| Compound | Space group | Theory | Result |
|---|---|---|---|
| Sc3Ti | Pmm2 | ML-r2SCAN meta-GGA | ωp 2.10 eV |
| AuGa7ZnMg | #160 | ML-r2SCAN meta-GGA | ωp 6.43 eV |
| Fe3Ni4Mn2 | #12 | ML-r2SCAN meta-GGA | ωp 4.55 eV |
| Ba2CuGe7Pd6W3 | #166 | ML-r2SCAN meta-GGA | ωp 2.83 eV |
| CuTiCa3 | #63 | ML-r2SCAN meta-GGA | ωp 2.05 eV |
| GeIr8Ru3O24 | I4mm | ML-r2SCAN meta-GGA | ωp 2.01 eV |
| AlTh2Si | #11 | ML-r2SCAN meta-GGA | ωp 2.94 eV |
| Pt2ScTe | #225 | ML-r2SCAN meta-GGA | ωp 5.17 eV |
| Al8Cu4Tm | #139 | ML-r2SCAN meta-GGA | ωp 4.53 eV |
| NiPd2Cu | P4/mmm | ML-r2SCAN meta-GGA | ωp 5.93 eV |
| Zr4HfSc7 | #10 | ML-r2SCAN, from the Fermi surface | average plasma frequency ωp 2.19 eV |
| Po2SbTe | #13 | ML-r2SCAN+rVV10 | ωp 8.29 eV |